Surrogate-model predictions for possibly hypothetical materials (not first-principles results):

With ML-r²SCAN, we obtain for Pr4Al3GaSi8Ni8 in P2/m a r.m.s. Fermi speed of 5.17 ×10⁵ m/s.
With ML-r²SCAN, we obtain for Zr$_3$Cu$_4$Pt$_4$ in Immm a r.m.s. Fermi speed of 4.24 ×10⁵ m/s.
With ML-r²SCAN, we obtain for LaGa$_2$GePdC in P3m1 a r.m.s. Fermi speed of 6.20 ×10⁵ m/s.
Calculations on Pd$_6$AgGe in P4/mmm with ML-r²SCAN yield a r.m.s. Fermi speed of 4.05 ×10⁵ m/s.
Calculations on La$_3$Cu$_7$Pd$_2$ in R-3m with ML-r²SCAN yield a r.m.s. Fermi speed of 3.60 ×10⁵ m/s.
Calculations on KNaAm$_2$Ti$_2$O$_8$ in Pmm2 with ML-r²SCAN yield a r.m.s. Fermi speed of 1.08 ×10⁵ m/s.
With ML-r²SCAN, we obtain for IrPt5 in P6/mmm a r.m.s. Fermi speed of 3.88 ×10⁵ m/s.
With ML-r2SCAN+rVV10, we obtain for Zr3Sc4Sn2Se6 in P-3m1 a r.m.s. Fermi speed of 4.44 ×10⁵ m/s.